| Crystal | Method | Remark | Young's modulus (Y) [GPa] |
|---|---|---|---|
| amorphous Hf15.8La12.9Bi8.1O63.2 | ML-r2SCAN+rVV10 | a learned potential made the glass | 87 |
| amorphous FeYAl (atomic ratio Fe:Y:Al = 71:17:12) | ML-DFT-r2SCAN | a learned potential made the glass; the modulus is about 15% above a fully relaxed glass's | 94 |
| amorphous NiFeB (atomic ratio Ni:Fe:B = 57:31:12) | ML-DFT-r2SCAN | a learned potential made the glass; the modulus is about 15% above a fully relaxed glass's | 136 |
| amorphous FeCrNa (atomic ratio Fe:Cr:Na = 51:27:22) | ML-DFT-r2SCAN | a learned potential made the glass; the modulus is about 15% above a fully relaxed glass's | 56 |
| amorphous Al47Si46Fe7 oxide | ML-r2SCAN+rVV10 | a learned potential made the glass | 94 |
| amorphous Zn14.4In11.5Zr9Ga6.2O58.9 | ML-r2SCAN+rVV10 | a learned potential made the glass | 108 |
| amorphous As15Se56Te29 | ML-r2SCAN+rVV10 | a learned potential made the glass | 15.6 |
| amorphous Si19.7Al6.3Pb6Y5.2O62.8 | ML-r2SCAN+rVV10 | a learned potential made the glass | 67 |
| amorphous Al86Ta12Nb2 oxide | ML-r2SCAN+rVV10 | a learned potential made the glass | 153 |
| amorphous Ag74B16Ga10 oxide | ML-r2SCAN+rVV10 | a learned potential made the glass | 58 |
| amorphous CuBa (atomic ratio Cu:Ba = 76:24) | ML-DFT-r2SCAN | a learned potential made the glass; the modulus is about 15% above a fully relaxed glass's | 37.0 |
| amorphous Al58Zr33Ni9 oxynitride with 44% N | ML-r2SCAN+rVV10 | a learned potential made the glass | 160 |